Approximate values from a learned model for real and hypothetical materials (not first-principles results)

ML-r2SCAN+rVV10 and r2SCAN predicts that CaSe<sub>3</sub> in P-42<sub>1</sub>m has a max. thickness-shear k² of 3 %. ML-r²SCAN gives AgInGeSe<sub>4</sub> in I-4 a spacing of the two lowest CBs of 1.4 eV. ML-r²SCAN gives Cu<sub>3</sub>TaS<sub>4</sub> in P-43m a highest Γ-point LO phonon wavenumber of 432 cm-1. ML-r²SCAN gives Ca<sub>6</sub>Pa<sub>2</sub>InSb<sub>3</sub> in P4<sub>2</sub>/mmc a C<sub>44</sub> of 27 GPa. ML-r²SCAN gives Sr<sub>2</sub>Pt<sub>2</sub>InRh in P4mm a reflectivity at 650 nm of 57 %. ML-r²SCAN gives La<sub>4</sub>NiAu in C2/m a C<sub>12</sub> of 25 GPa. ML-r²SCAN gives Hf<sub>3</sub>SnRh<sub>2</sub> in P4/mmm a ΔE<sub>f</sub> with SOC of -0.6 eV/atom. ML-r2SCAN+U and HSE06 predicts that Ca2Te3O8 in P-1 has a total IR intensity of 8839 km/mol. ML-r²SCAN gives BaMg<sub>2</sub>AlSn in Imm2 an average volume per atom of 28 Å³ per atom. ML-r²SCAN predicts that Mn<sub>3</sub>Fe<sub>3</sub>CuNiAs<sub>8</sub> in Pm has an ε″ (interband, 5 eV) of 11. ML-r²SCAN gives MoCu<sub>3</sub>B<sub>4</sub> in Pmmn a maximum local magnetic moment of 0.25 Bohr magnetons. ML-r2SCAN+rVV10 shifted to the HSE06 gap predicts that SbF5 in Cc has a long-wavelength birefringence of 0.027. ML-r2SCAN+rVV10 gives Zn<sub>3</sub>Bi<sub>2</sub> in Immm a reflectivity at 550 nm of 65 %. ML-r2SCAN shifted to the HSE06 gap predicts that K<sub>2</sub>Ti<sub>2</sub>Sn<sub>2</sub>O<sub>7</sub> in P-3m1 has a lowest photon energy with direct absorption coefficient α<sub>dir</sub> ≥ 10 μm⁻¹ of 4.0 eV. ML-r²SCAN gives Na8Y21Bi3Se32 in C2/m a reflectivity at 633 nm of 16 %. ML-r2SCAN+U gives CoRh<sub>3</sub>O<sub>6</sub> in Pnma an average volume per atom of 10 Å³ per atom.